Estimated by a model fitted to DFT

monoclinic ZrO2, nearest-neighbour configuration of the Al_Zr substitutional defect and a vacancy left by a missing Zr atom by estimated HSE06 (remark: shallow levels aren't counted) => thermodynamic 0/-1 level above the valence band 1.21 eV